{"compound": "interface of MgTe0.8125Se0.1875 with Hg0.3125Mg0.6875Se0.1875Te0.8125 on a (110) MgSe0.1875Te0.8125 substrate", "method": "ML-HSE06 with spin–orbit coupling", "remark": "this method failed a lab check", "VBO (MgSe0.1875Te0.8125 − Hg0.3125Mg0.6875Se0.1875Te0.8125) [eV]": -0.42}
{"compound": "a-HfO2 covered by YRh", "method": "ML-r2SCAN", "remark": "a learned potential made the glass; this method failed a lab check", "effective work function (EWF) [eV]": 3.49}
{"compound": "TlFeSeO6", "space_group": "P-31c", "method": "ML-r2SCAN+U", "rigidity modulus [GPa]": 64}
{"compound": "a-Al0.7Sn0.3O1.2N0.3/single-layer MoS2 insulator-semiconductor interface", "method": "ML-r2SCAN with hybrid band edges", "remark": "a learned potential made the glass; this method failed a lab check", "conduction band discontinuity (Al0.7Sn0.3O1.2N0.3 minus MoS2) [eV]": 0.47}
{"compound": "amorphous niobium-germanium-tellurium (10 at.% Nb, 20 at.% Ge and 70 at.% Te)", "method": "ML-r2SCAN+rVV10", "remark": "a learned potential made the glass", "ΔEf [eV per atom]": -0.02}
{"compound": "Sr2InAlS5", "space_group": "P-1", "system": "(-221) surface, from the bulk band edges", "method": "ML-r2SCAN", "ionization potential [eV]": 5.81}
{"compound": "amorphous titanium zirconium oxynitride (Ti0.75Zr0.25O0.762N0.825)", "method": "ML-r2SCAN+rVV10", "remark": "a learned potential made the glass", "density [g/cm³]": 4.61}
{"compound": "LaZn on AlP(001)", "method": "ML-r2SCAN with HSE06 band edges", "remark": "this method failed a lab check", "n-type Schottky barrier height [eV]": 0.24}